| formula | space group | functional | remark | result |
|---|---|---|---|---|
| Cu3Si4Pd3Ru | P4/mcc | ML-r2SCAN | - | electrical resistivity at 300 K 21.1 μΩ-cm |
| MoSi2(110) with a Bi(0001) overlayer | - | ML-r2SCAN+rVV10 | this method failed a lab check | ideal work of separation 1.05 J/m2 |
| AgK2O2 | I4_1/amd | ML-r2SCAN | - | optical dielectric constant 4.39 |
| Fe3Mo2O8(OH)2 | P212121 | ML-r2SCAN+U | - | compression modulus 72 GPa |